compound & symmetry & case & functional & remark & acceptor ionization energy (0/−) [eV] \\
\hline
InAl$_2$As$_3$ & Cc & osmium replacing indium & ML-r²SCAN+rVV10 with HSE06 band edges & further charges may be stable & 1.3 \\
scheelite-type bismuth orthoarsenate & - & antisite arsenic on the bismuth sublattice & ML-DD-RSH-CAM & further charges may be stable & 3.7 \\
Zn2TeS & Cm & Rh on S's site & ML-r²SCAN with HSE06 band edges & further charges may be stable & 0.8 \\
GaAl7O12 & R-3 & Mg on Ga's site & ML-r²SCAN with HSE06 band edges & further charges may be stable & 1.4 \\